These calculated values have been blurred a little, so none is exact

formula	space group	case	method	result
wurtzite aluminum nitride	-	Al vacancy adjacent to a Zr-for-Al substitution	approximate DFT-HSE06	E(0/-1) - E_VBM 1.56 eV
HfO2	Pca21	N on O's site next to Ti on Hf's site	approximate DFT-HSE06	E_CBM - E(-1/-2) 1.73 eV
monoclinic zirconium oxide	P2_1/c	N-for-O substitution adjacent to a Hf-for-Zr substitution	approximate DFT-HSE06	complex binding energy for Hf_Zr^{×} + N_O^{••••} ⇌ (Hf_Zr–N_O)^{••••} (positive = bound) -0.27 eV